## Zr8YBi15O40 in P1
ML-r2SCAN, without spin-orbit coupling, over all directions results
electron effective mass m*: 0.57 m₀

## CrMnLaO6 in P-31c
ML-r2SCAN+U results
electron effective mass m*: 4.4 m₀

## Fe3Li2Sr3NaF18 in P212121
ML-r2SCAN results
electron effective mass m*: 48 m₀

## Al2Ba4Se2S5 in P4/mbm
ML-r2SCAN+rVV10 results
electron effective mass m*: 1.13 m₀

## ordered RbBr0.8Cl0.2 in I4/mmm
ML-r2SCAN+rVV10 results
electron effective mass m*: 0.40 m₀

## Ca3WO6 in R-3
ML-r2SCAN results
electron effective mass m*: 2.23 m₀

## C10H10BrClN2OS in P-1
ML-r2SCAN+rVV10 results
electron effective mass m*: 5.9 m₀

## Ca18Sr6Sb3AsP8N4 in Cc
ML-r2SCAN+rVV10 results
electron effective mass m*: 0.77 m₀

## C18H16BrN2OP in P-1
ML-r2SCAN+rVV10 results
electron effective mass m*: 7.4 m₀

## NpCu2Li2S4 in C2/m
ML-r2SCAN results
electron effective mass m*: 6.1 m₀

## CoCaS2O8 in I-42d
ML-r2SCAN+U results
electron effective mass m*: 38 m₀

## BeCu2SiS4 in I-4
ML-r2SCAN results
electron effective mass m*: 0.58 m₀

## Rb2FeSi3O9 in P-1
ML-r2SCAN+U results
electron effective mass m*: 8.5 m₀

## S2H12F5N6Sb in C2/m
ML-r2SCAN+rVV10 results
electron effective mass m*: 1.50 m₀

## AgSc2O6P in Cm
ML-r2SCAN+rVV10 results
electron effective mass m*: 0.90 m₀

## KNa2Ag2Br5 in C2/m
ML-r2SCAN+rVV10 results
electron effective mass m*: 0.35 m₀

## Ti9GeO20 in C2/m
ML-r2SCAN results
electron effective mass m*: 1.64 m₀

## V4ThO12 in Pbcn
ML-r2SCAN results
electron effective mass m*: 4.7 m₀

## SnZn3Cs2As4 in C222
ML-r2SCAN+rVV10 results
electron effective mass m*: 0.208 m₀

## Ga2Ge2O7 in C2/m
ML-r2SCAN results
electron effective mass m*: 0.30 m₀

## LuMnFe2F12 in Pmmn
ML-r2SCAN+U+rVV10 results
electron effective mass m*: 5.0 m₀

## CoMnRbCl6 in Pm
ML-r2SCAN+rVV10 results
electron effective mass m*: 8.3 m₀

## C15H14Br2Bi2O3 in P-1
ML-r2SCAN+rVV10 results
electron effective mass m*: 4.0 m₀

## TaAl6Lu17O36 in P1
ML-r2SCAN results
electron effective mass m*: 0.98 m₀

## ZrCaBrNO4 in P-1
ML-r2SCAN results
electron effective mass m*: 4.6 m₀

## SnCa2Cs3Cl9 in P-3m1
ML-r2SCAN+rVV10 results
electron effective mass m*: 1.07 m₀

## antimony(III) telluride (Sb2Te3) in C2/m
ML-HSE06 + SOC results
electron effective mass m*: 0.146 m₀

## HgIn4As4Se in R3m
ML-r2SCAN+rVV10 results
electron effective mass m*: 0.050 m₀

## NbInSrCaS6 in F-43m
ML-HSE06 with spin-orbit coupling where it matters, over all directions results
electron effective mass m*: 0.39 m₀

## Sn2BaS3 in I4/mmm
ML-r2SCAN results
electron effective mass m*: 0.237 m₀

## WCuTeO6 in P21212
ML-r2SCAN+rVV10 results
electron effective mass m*: 6.4 m₀

## In6CaTe10 in C2
ML-r2SCAN+rVV10 results
electron effective mass m*: 0.36 m₀